Estimates for ideal, clean interfaces

According to ML-r2SCAN+rVV10, I4/mmm Rb2CaH4(001) on Pnma LaBO3(101) has a work of separation of 0.4 J/m².
At the ML-r2SCAN+rVV10 level, the hafnium(10$\bar{1}$1)/dysprosium(10$\bar{1}$1) interface shows a work of separation of 2.7 J/m².